Surrogate-model predictions

crystal; case; functional; complex binding energy (Fermi level at the valence band maximum, > 0 is attractive) [eV]
corundum (Al2O3); Fe_{i}-Ga_{Al}; estimated hybrid DFT (HSE06); -0.06